{"formula": "PbB2O5", "sg": "P2_1/c, No. 14", "case": "temperature: 300", "xc": "ML-DFT (r2SCAN)", "r2SCAN-BTE orientationally averaged lattice thermal conductivity at 300 K in the isotopically pure limit [W/(m K)]": 4.9}
{"formula": "LiMgYbF6", "sg": "P321, No. 150", "xc": "ML-r²SCAN+rVV10", "r2SCAN-BTE orientationally averaged lattice thermal conductivity at 300 K in the isotopically pure limit [W/(m K)]": 3.3}
{"formula": "CdSnAsP", "sg": "Cc", "case": "at 300 K", "xc": "ML-DFT (r2SCAN)", "isotopically pure κ_ph [W/(m K)]": 10.7}
{"formula": "LaTaO4", "sg": "I4_1/a, No. 88", "case": "absolute temperature 300 K", "xc": "ML-r²SCAN+U", "isotopically pure κ_ph [W/(m K)]": 3.4}
{"formula": "Rb2CaV4O12", "sg": "P4/nbm, No. 125", "case": "absolute temperature 300 K", "xc": "ML-DFT (r2SCAN)", "isotopically pure κ_ph [W/(m K)]": 1.23}
{"formula": "MgZrRhIn", "sg": "F-43m, No. 216", "case": "absolute temperature 300 K", "xc": "ML-DFT (r2SCAN)", "isotopically pure κ_ph [W/(m K)]": 6.6}
{"formula": "CuMnF4", "sg": "P-1", "case": "at 300 K", "xc": "ML-r²SCAN+U", "isotopically pure κ_ph [W/(m K)]": 2.58}
{"formula": "Sc2GeO4", "sg": "Imma, No. 74", "xc": "ML-DFT (r2SCAN)", "r2SCAN-BTE orientationally averaged lattice thermal conductivity at 300 K in the isotopically pure limit [W/(m K)]": 6.2}
{"formula": "Sr2CeSnO6", "sg": "P2_1/c, No. 14", "xc": "ML-DFT (r2SCAN)", "r2SCAN-BTE orientationally averaged lattice thermal conductivity at 300 K in the isotopically pure limit [W/(m K)]": 3.4}
{"formula": "Cd3SeS2", "sg": "Fdd2", "xc": "ML-r²SCAN+rVV10", "r2SCAN-BTE orientationally averaged lattice thermal conductivity at 300 K in the isotopically pure limit [W/(m K)]": 4.4}
{"formula": "Cs8NaCe4Ag7Se16", "sg": "C2/m, No. 12", "case": "absolute temperature 300 K", "xc": "ML-r²SCAN+rVV10", "isotopically pure κ_ph [W/(m K)]": 0.69}
{"formula": "LiAlPo2", "sg": "I-42d, No. 122", "xc": "ML-DFT (r2SCAN)", "r2SCAN-BTE orientationally averaged lattice thermal conductivity at 300 K in the isotopically pure limit [W/(m K)]": 3.5}
{"formula": "Ba2H3Br", "sg": "P-3m1, No. 164", "case": "absolute temperature 300 K", "xc": "ML-DFT (r2SCAN)", "isotopically pure κ_ph [W/(m K)]": 2.45}
{"formula": "Cu2FeGaS4", "sg": "P2_1, No. 4", "case": "absolute temperature 300 K", "xc": "ML-r²SCAN+rVV10", "isotopically pure κ_ph [W/(m K)]": 8.6}
{"formula": "CdTiN2", "sg": "Pbam, No. 55", "xc": "ML-DFT (r2SCAN)", "r2SCAN-BTE orientationally averaged lattice thermal conductivity at 300 K in the isotopically pure limit [W/(m K)]": 9.5}
{"formula": "BaTi2O5", "sg": "C222_1, No. 20", "case": "absolute temperature 300 K", "xc": "ML-DFT (r2SCAN)", "isotopically pure κ_ph [W/(m K)]": 2.53}
{"formula": "Hf2Pt2AlBi", "sg": "I-42d, No. 122", "case": "temperature: 300", "xc": "ML-DFT (r2SCAN)", "r2SCAN-BTE orientationally averaged lattice thermal conductivity at 300 K in the isotopically pure limit [W/(m K)]": 10.6}
{"formula": "Ir2BrCl5", "sg": "I41md", "case": "at 300 K", "xc": "ML-DFT (r2SCAN)", "isotopically pure κ_ph [W/(m K)]": 3.4}
{"formula": "Ni4Pa2WO12", "sg": "R-3, No. 148", "case": "temperature: 300", "xc": "ML-DFT (r2SCAN)", "r2SCAN-BTE orientationally averaged lattice thermal conductivity at 300 K in the isotopically pure limit [W/(m K)]": 5.1}
{"formula": "MgPtO3", "sg": "R-3, No. 148", "case": "temperature: 300", "xc": "ML-DFT (r2SCAN)", "r2SCAN-BTE orientationally averaged lattice thermal conductivity at 300 K in the isotopically pure limit [W/(m K)]": 23.1}
{"formula": "HgCl2", "sg": "P4_2/mnm, No. 136", "case": "temperature: 300", "xc": "ML-DFT (r2SCAN)", "r2SCAN-BTE orientationally averaged lattice thermal conductivity at 300 K in the isotopically pure limit [W/(m K)]": 0.63}
{"formula": "Cs2Zn3SnP4", "sg": "Ibam, No. 72", "xc": "ML-r²SCAN+rVV10", "r2SCAN-BTE orientationally averaged lattice thermal conductivity at 300 K in the isotopically pure limit [W/(m K)]": 2.06}
{"formula": "PRhS", "sg": "P2_13, No. 198", "case": "absolute temperature 300 K", "xc": "ML-DFT (r2SCAN)", "isotopically pure κ_ph [W/(m K)]": 48}
{"formula": "La2VS3Cl2", "sg": "Pnma, No. 62", "case": "absolute temperature 300 K", "xc": "ML-DFT (r2SCAN)", "isotopically pure κ_ph [W/(m K)]": 1.64}